Machine-learning estimates, not calculations

When tetragonal Ni₃P(110) grown on cubic CuI(110) is calculated with estimated r2SCAN+rVV10 (remark: this method failed a lab check: work of separation), the work of separation is 1.01 J m-2. When Pnma CoB(210) on Cmce KO(110) is calculated with estimated r2SCAN+rVV10 (remark: this method failed a lab check: work of separation), the work of separation is 1.14 J m-2. We ran estimated r2SCAN+rVV10 on Pm-3n Nb3Ge(110) on Cmcm Pd3S(001) and found that its work of separation is 4.94 J m-2. When orthorhombic Si₂N₂O(110) grown on orthorhombic PdF₄(010) is calculated with estimated r2SCAN+rVV10, the work of separation is 2.92 J m-2. When Fm-3m RaF2(111) on F-43m ZnS(110) is calculated with estimated r2SCAN+rVV10, the work of separation is 0.8 J m-2. We ran estimated r2SCAN+rVV10 on tetragonal NbGa₃(101) grown on cubic Pd(100) and found that its work of separation is 3.94 J m-2. When Pm-3m YB6(110) on P6/mmm VB2(10-11) is calculated with estimated r2SCAN+rVV10, the work of separation is 2.64 J m-2. We ran estimated r2SCAN+rVV10 on hexagonal Zr₅Si₃(101̄0) grown on cubic TiIr₃(100) and found that its work of separation is 5.86 J m-2. We ran estimated r2SCAN+rVV10 on P-31m Li2ZrF6(10-10) on P42/mmc PtS(110) and found that its work of separation is 0.29 J m-2. When cubic Fe₃Si(111) grown on tetragonal K₂PdCl₄(100) is calculated with estimated r2SCAN+rVV10 (remark: this method failed a lab check: work of separation), the work of separation is 1.02 J m-2. We ran estimated r2SCAN+rVV10 on Fm-3m HfN(100) on Pnma Ni2Si(100) and found that its work of separation is 3.55 J m-2. When tetragonal FePt(101) grown on cubic ScPtSb(110) is calculated with estimated r2SCAN+rVV10 (remark: this method failed a lab check: work of separation), the work of separation is 2.66 J m-2. When hexagonal NbGe₂(0001) grown on cubic ZrRu(100) is calculated with estimated r2SCAN+rVV10, the work of separation is 4.22 J m-2. When orthorhombic Zn₂SnO₄(101) [spinel (111)] grown on trigonal HfS₂(0001) is calculated with estimated r2SCAN+rVV10, the work of separation is 0.53 J m-2. We ran estimated r2SCAN+rVV10 on cubic PdGa(100) grown on trigonal Pr₂O₂S(0001) (remark: this method failed a lab check: work of separation) and found that its work of separation is 0.97 J m-2. We ran estimated r2SCAN+rVV10 on cubic Mo₃Ge(100) grown on tetragonal MoO₂(100) and found that its work of separation is 2.78 J m-2.